Properties predicted by machine learning

Na2TlCu2Se4 (P-3m1, no. 164)
functional: ML-r2SCAN
electron-phonon resistivity at 300 K: 65 μΩ cm

Ba3Sr2V4Ag5 (P3m1)
functional: ML-r2SCAN
electron-phonon resistivity at 300 K: 99 μΩ cm

MgCoSn4 (P6/mmm)
functional: ML-r2SCAN
electron-phonon resistivity at 300 K: 30.2 μΩ cm

CaFe6Ge6 (Immm, no. 71)
functional: ML-PBEsol
electron-phonon resistivity at 300 K: 101 μΩ cm